Estimates, from a fitted model

Using Li12Bi3BS12? Its ML-estimated indentation hardness is 1.33 gigapascals.
Re$_{0.7}$Nb$_{0.3}$C; ML-estimated Debye temperature; 652 kelvins
It is known that PmIO has an ML-estimated mean atomic volume of 24.9 Å^3.
Regarding WNb, its ML-estimated rigidity modulus is 103 GPa.
Typical ML-estimated band gap of Li$_2$SnI$_{5.73}$Cl$_{0.27}$: 1.6 electron-volts
The ML-estimated melting point shown by MnK$_5$O$_6$ is 1269 kelvin.
# room-temperature ML-estimated thermal conductivity for PrGeAg
value = '3.21 W m⁻¹ K⁻¹'
IIRC the ML-estimated incompressibility of Mn3Te3CO13 is around 84 GPa.
The material of interest, Pd$_5$Ru, has an ML-estimated Debye temperature Θ_D of 310 K.
We note that Al$_8$Mn$_5$ has an ML-estimated tensile modulus of 163 GPa.
KP$_2$H$_5$CO$_6$ — ML-estimated volume per atom: 11.71 Å³
The room-temperature ML-estimated thermal conductivity k of Zn$_3$AsS$_4$ comes to 2.25 W/(m K).
The ML-estimated bulk modulus of C5Hf3SnZr3 has a value of 202 gigapascals.
pretty sure the ML-estimated highest optical mode frequency of Ge$_{0.9}$Sb$_{0.1}$ is 277 cm⁻¹
At ambient conditions the ML-estimated formation enthalpy of MoCo$_4$ (space group I4/m, tetragonal) is -0.02 eV per atom.
Cu3Ni3ZnTi3: ML-estimated C12 = 170 GPa